Formula, Symmetry, System, Functional, Remark, Result
a-Sn17.5In8.8Al8.4Ga1.8O63.5, -, -, ML-r²SCAN+rVV10, a learned potential made the glass, mass density ρm 6.02 g/cm^3
Ca2MgO3, No. 71, (013) facet, ML-DFT (r2SCAN), -, E_vac − E_VBM 4.28 eV
Au(111) on CaF2(111), -, -, ML-r²SCAN+rVV10 with HSE06 band edges, -, electron injection barrier 4.79 eV
a-Al20.7Hf11.7La5.3O62.3, -, -, ML-DFT (r2SCAN), a learned potential made the glass, static relative permittivity εr 14.3
AlNbO4(20-1) [C2/m]/TiO2(100) [P4_2/mnm] junction, -, -, ML-r²SCAN+rVV10, this method failed a lab check, work of separation 0.61 J/m2
amorphous Se66Mg34 oxynitride with 21% N, -, -, ML-DFT (r2SCAN), a learned potential made the glass, E_form -1.67 eV atom⁻¹
SrLaNiO4, No. 107, (100) facet, ML-r²SCAN+U, -, work function Φ 3.88 eV
Na3CrIn24Ir8, No. 139, -, ML-DFT (r2SCAN), -, plasma frequency 3.01 eV
monolayer MoSi2N4 on IrO2(110), -, -, ML-r²SCAN+rVV10 with HSE06 band edges, this method failed a lab check, electron injection barrier 1.63 eV
Hf2Cu2Rh2Cl2O7, C2/c, (310) surface, ML-DFT (r2SCAN), -, E_vac − E_VBM 4.98 eV
"junction between PbTiO3 and Ba0.5Pb0.5Sn0.5Ti0.5O3, strained to La0.5Bi0.5ScO3 (001)", -, -, an ML model of a dielectric-dependent hybrid with spin–orbit coupling, this method failed a lab check, valence band step from Ba0.5Pb0.5Sn0.5Ti0.5O3 to PbTiO3 0.73 eV
"amorphous germanium-antimony-sulfur (21 at.% Ge, 3 at.% Sb and 76 at.% S)", -, -, ML-r²SCAN+D3, a learned potential made the glass, estimated bandgap energy with band tails omitted 2.35 eV
ThCoGe, P63/mmc, (10-11) surface, ML-DFT (PBEsol), -, work function Φ 3.36 eV
Sb3HO, No. 15, -, ML-DFT (r2SCAN), -, estimated bandgap energy 0.48 eV
Zr2Fe2GeSi, No. 174, -, ML-DFT (PBEsol), -, bulk modulus K 171 GPa
Al0.5625Ga0.4375As0.25Sb0.75/In0.5Al0.5As0.875Sb0.125 on GaSb(001), -, -, ML-HSE06 with spin–orbit coupling, this method failed a lab check, valence band step from In0.5Al0.5As0.875Sb0.125 to Al0.5625Ga0.4375As0.25Sb0.75 0.30 eV